Estimates, from a fitted model

ML-estimated Young's modulus [gigapascals]
Tm6SeO12 = 190
Ga3Gd = 100
SbS = 37
La0.8Nd0.2TaC2 (Fm-3m) = 250
SrH2O2 = 48
SnMgO3 = 230
AgYGe = 140
Pt0.59Rh0.41 = 270
Ti0.86Mo0.14C = 480
Ta0.297P0.033Fe0.335Al0.335 = 260
Ta0.67Fe0.33 = 250
MgCo0.75Ni0.25Ge = 130
Ar0.8Te0.2 = 14
GaCdGeH8 = 24
AlCr2Ge2 = 150
W0.08Ti0.92 (P63/mmc) = 110
PdFe2Ti2 = 170
Nb4O3 = 290
HgZrS3 = 54
RuLi2 = 51
Y0.02Gd0.98SiAg = 130
Mn2.87Pt0.13In = 120
Ru0.05H0.95 = 10
Ti4HfC4As = 340
HfP2S7 = 28
CoAu7 = 90
Si2B = 240
MgYb = 41
Ru3Lu4O12 = 220
Zr2Y2O7 = 230
Ti0.67W0.33C = 522
In4HgSe7 = 41